All values below are estimates from a machine-learned model of what the named method would give, not calculations or measurements. Some random noise has been added.

Applied to the Zn_i defect at the plane of contact between Be and Ge(110) (remark: an idealized interface), ML-r2SCAN gives the segregation energy per atom (most stable interface position minus a position inside the semiconductor) as about -1.6 eV.
The pair stabilization energy (energy saved by combining two neutral defects into a neutral complex) for the first-neighbour pair formed by the Sb-on-Zn substitution and B substituting for Zn in ZnS (F-43m), according to ML-HSE06, is 0.9 eV.
In the case of substitutional Ca on the Si site and the Na-on-Ge substitution side by side in SiGe (F-43m), the binding energy (separated minus paired, all defects neutral) from ML-HSE06 is 3.37 eV.
Within the ML-r2SCAN approximation, the dopant segregation energy (positive if the dopant prefers the semiconductor interior to every interface site) for a single As atom replacing Si where amorphous Y0.9Hf0.1O1.55 meets SiGe3(001) (remark: an idealized interface; a learned potential made the glass) takes the value -0.3 eV.
Applied to the Pt(111)/InTaO4(-111) (wolframite structure) interface with 4.9e14 H atoms per square centimetre (remark: not checked against measurements), ML-r2SCAN gives the relaxed work of separation (impurity left on the energetically preferred surface) as 0.6 J/m².
In this work, the defect-defect binding energy for Ge containing one In atom in place of a host Ge atom and F substituting for Ge as nearest neighbours (remark: all defects neutral) at the ML-HSE06 level is 1.9 eV.
For the relaxed work of separation of Zr(0001)/Hf-ended HfB2(0001) (aluminium diboride structure) with B at 1 monolayer coverage between film and substrate (remark: not checked against measurements), ML-r2SCAN yields 5.37 J/m2.
Within the ML-r2SCAN approximation, the work of separation after relaxation for an overlayer of Cd(0001) on MnP-type NiGe(111) with 1.1e15 H atoms per square centimetre at the buried interface (remark: not checked against measurements) takes the value 0.33 J/m².
The ML-r2SCAN interface segregation energy (lowest-energy interface site minus semiconductor bulk site) for Sc2Pt (relaxed from COD 2106085) on Si(001) with the Co_i defect at the interface (remark: an idealized interface) is about -2.0 eV.
For a system consisting of the Se-on-O substitution immediately neighbouring the Cl-on-O substitution in Y2O3 (Ia-3), the ML-HSE06 binding energy (separated minus paired, all defects neutral) is about 0.4 eV.
Applied to the Ru_i defect at the interface of In (body-centred tetragonal) on Ge(001) (remark: an idealized interface), ML-r2SCAN gives the bulk-to-interface transfer energy (dopant energy at the best interface site minus that in the semiconductor) as -2.4 eV.
Evaluating the pair binding strength (energy by which the neutral pair lies below its separate neutral constituents) for a single Pt interstitial directly beside one Zr atom in an interstitial position in β-Ga2O3 with ML-HSE06 gives 0.43 eV.
With exchange and correlation described by ML-r2SCAN, the interfacial segregation energy for interstitial Ta at the interface that Si(110) forms with Al (remark: an idealized interface) is -2.53 eV.
For the Ru_Ge substitutional defect paired with a single Y atom replacing Si at nearest-neighbour distance in SiGe, ordered as zinc blende (the real alloy is random), ML-HSE06 gives the complex binding energy (sum of the two neutral formation energies minus that of the neutral pair) as about 2.2 eV.
The ML-HSE06 functional places the neutral-pair binding energy (positive when the pair is more stable than its separate neutral parts) for a single C atom replacing Ce and a single Ce vacancy in adjacent positions in the fluorite CeO2 lattice at 4.4 eV.
